Learned estimates of DFT results.

| crystal | space group | case | theory | remark | result |
|---|---|---|---|---|---|
| F-43m ZnS(100) on P-4m2 Si3Ge(110) [diamond structure (100)] | - | - | ML-r2SCAN+rVV10 | this method failed a lab check | work of separation 1.8 J/m2 |
| Y2Al4AgGe3 | P-4m2 | - | ML-r2SCAN | - | ΔE_f -0.4 eV/atom |
| monoclinic Ba3Sb2(PO4)4 | C2/c, No. 15 | - | ML-DD-r2SCANH with spin-orbit coupling | - | estimated energy gap 7.0 eV |
| β-AlxIn1−xGaO3 (x = 0.75)/β-Al1.5In0.25Ga0.25O3 heterostructure, strained to β-Al0.75Ga1.25O3 (010) | - | - | an ML model of a dielectric-dependent hybrid with spin–orbit coupling | this method failed a lab check | valence band offset (β-Al0.75In0.25GaO3 relative to β-Al1.5In0.25Ga0.25O3) 0.2 eV |
| Fr4PdSi2O7 | P-1 | - | ML-PBEsol | - | ΔE_f -2.0 eV/atom |
| cubic indium monosulfide (InS) | Fm-3m, No. 225 | (211) slab | ML-r2SCAN | - | surface formation energy 0.1 J/m2 |
| ML phosphorene in contact with TiSe2 | - | - | ML-r2SCAN+rVV10 with HSE06 band edges | this method failed a lab check | n-type Schottky barrier height 1.3 eV |
| tetragonal SrCa8P10 | P4, No. 75 | Ca self-interstitial | ML-HSE06 | further charges may be stable | (0/-) level relative to the valence band maximum 1.5 eV |
| Al0.42Si0.38Mg0.13P0.07OxNy glass (N/(N+O) = 0.48) | - | - | ML-r2SCAN with HSE06's shift | a learned potential made the glass; this method failed a lab check | estimated band gap energy by the Tauc method 4.9 eV |
| Hg0.25Zn0.75S0.125Te0.875/InxGa1−xP (x = 0.8125) heterostructure, strained to In0.875Al0.125As (001) | - | - | ML-HSE06 with spin–orbit coupling | this method failed a lab check | conduction band offset (In0.8125Ga0.1875P relative to Hg0.25Zn0.75S0.125Te0.875) -0.4 eV |
| (112)-oriented orthorhombic BaZn5In2 surface | Immm, No. 71 | - | ML-r2SCAN | - | surface formation energy 0.7 J/m2 |
| crystalline Nb3ZnN4 on amorphous ZrO2 with 7 O/nm² between them | - | - | ML-r2SCAN | a learned potential made the glass | unrelaxed W_ad 4.3 J/m2 |
| (0001)-oriented rhombohedral Bi2NiS4 surface | R-3m, No. 166 | - | an ML model of the study of adsorption in HSE06 (starting from r2SCAN+rVV10's structures) | - | sulfur adsorption energy calculated with the HSE06 hybrid functional 1.5 eV |
| hexagonal Nd5Ru19P12 | P-62m, No. 189 | - | ML-r2SCAN, quasi-harmonic to first order | - | α_V/3 at 300 K (r2SCAN) 8 ppm/°C |
| cubic ScRh3 (100)/tetragonal Cu2CdSnTe4 (001) interface | - | - | ML-r2SCAN+rVV10 with HSE06 band edges | this method failed a lab check | n-type Schottky barrier height 0.3 eV |
| 48.4GeO2–41.8TiO2–9.9Al2O3 glass (mol%) | - | - | ML-r2SCAN+rVV10 | a learned potential made the glass | Young's modulus of elasticity 82 GPa |